Neural-network predictions for materials that may not exist

AcBiCr2O6 [R3]; ML-r2SCAN+U; isochoric specific heat at 298 K: 0.317 J/(g K)